Estimated by a model fitted to DFT

| compound | functional | remark | work of separation W_sep [J m-2] |
|---|---|---|---|
| orthorhombic Ru5Si3(010)/trigonal Ta2C(01-11) interface | ML-estimated r2SCAN+rVV10 | - | 4.12 |
| NaCl-type ThSe(100)/TiSi2(010) [Fddd] interface | ML-estimated r2SCAN+rVV10 | - | 1.79 |
| P4/mbm Nb3B2(110) on Fddd TiGe2(010) | ML-estimated r2SCAN+rVV10 | - | 3.38 |
| chalcopyrite CuBS2(101)/orthorhombic BaCO3(001) interface | ML-estimated r2SCAN+rVV10 | - | 0.58 |
| Cmcm YSi(001) on I4/mcm Co2B(110) | ML-estimated r2SCAN+rVV10 | - | 3.46 |
| cubic Li2Te(111)/trigonal La2O3(01-11) interface | ML-estimated r2SCAN+rVV10 | - | 0.68 |
| tetragonal BiOCl(001)/rock-salt KF(100) interface | ML-estimated r2SCAN+rVV10 | - | 0.21 |
| hexagonal Cr2AlC(10-10)/fcc Cu(110) interface | ML-estimated r2SCAN+rVV10 | - | 2.26 |
| cubic NbN(100)/tetragonal NbP(103) interface | ML-estimated r2SCAN+rVV10 | - | 2.08 |
| fcc Cu(110)/cubic Rb2S(110) interface | ML-estimated r2SCAN+rVV10 | this method failed a lab check: work of separation | 0.87 |
| hexagonal CdS(11-20)/cubic RbBr(100) interface | ML-estimated r2SCAN+rVV10 | - | 0.38 |
| half-Heusler YPtSb(110)/rhombohedral NaErS2(10-14) interface | ML-estimated r2SCAN+rVV10 | - | 0.88 |
| Ce(001) coating on ZrSiO4(101) | ML-estimated r2SCAN+rVV10 | this method failed a lab check: a work of adhesion's change between two substrates | 1.88 |
| cubic YPd3(111)/rhombohedral Cs2O(0001) interface | ML-estimated r2SCAN+rVV10 | this method failed a lab check: work of separation | 0.59 |
| monoclinic PbTi3O7(001)/trigonal Ge2Sb2Te5(0001) interface | ML-estimated r2SCAN+rVV10 | - | 0.31 |
| I4/mmm Gd2BiO2(001) on P63/mmc V2AlC(0001) | ML-estimated r2SCAN+rVV10 | - | 3.2 |
| Pm-3m TiRe(110) on P-3m1 Pr2O3(0001) | ML-estimated r2SCAN+rVV10 | this method failed a lab check: work of separation | 1.92 |
| cubic CdSe(110)/cubic SrO(100) interface | ML-estimated r2SCAN+rVV10 | - | 0.51 |
| Cd(0001) coating on OsO2(101) | ML-estimated r2SCAN+rVV10 | this method has passed no lab check, and failed one on pairs that react | 1.16 |
| α-Ta(110)/orthorhombic Pd2B(101) interface | ML-estimated r2SCAN+rVV10 | - | 4.58 |
| hexagonal Cd(0001)/face-centered cubic Ag(111) interface | ML-estimated r2SCAN+rVV10 | - | 1.67 |
| Au(111) on NbSi2(0001) (C40 structure) | ML-estimated r2SCAN+rVV10 | this method has passed no lab check, and failed one on pairs that react | 2.68 |
| tetragonal Sn(110)/hexagonal Pm(0001) interface | ML-estimated r2SCAN+rVV10 | - | 2.4 |
| Fm-3m PbS(100) on Amm2 KNbO3(100) | ML-estimated r2SCAN+rVV10 | - | 0.32 |